A fitted model's guesses for known or invented materials:

## β-AlScO3/β-Al0.75In0.25GaO3 heterojunction, coherently strained to (−201)-oriented β-AlIn0.25Ga0.75O3
an ML model of a dielectric-dependent hybrid+SOC results
remark: this method failed a lab check
CBO (β-Al0.75In0.25GaO3 relative to β-AlScO3): -1.1 eV

## (100)-oriented Ba2GeAs4 surface (I-42d, #122), from the bulk band edges
ML-HSE06 results
VBM depth below vacuum: 4.0 eV

## BeGa4S7 (beryllium gallium sulfide) (P1, #1)
ML-HSEsol results
predicted E_gap: 3.4 eV

## C2H7CoN6Cl (P2_1, #4)
ML-r²SCAN+rVV10 results
shear elastic modulus: 10 GPa

## Ba2Sr4Ge3O12 (P1, #1)
ML-r²SCAN results
predicted E_gap: 4.6 eV

## AuAsTe (Pca2_1, #29)
ML-r²SCAN+rVV10 results
shear elastic modulus: 19 GPa

## Cu(111)/ML SnS contact
ML-r²SCAN+rVV10 results
work of separation without relaxation: 1.0 J/m²

## rubidium cadmium trichloride (RbCdCl3) (Pnma, #62), Zn at the Cd position
ML-r²SCAN+rVV10 with HSE06 band edges results
remark: further charges may be stable
(0/−) CTL above the VBM: 4.8 eV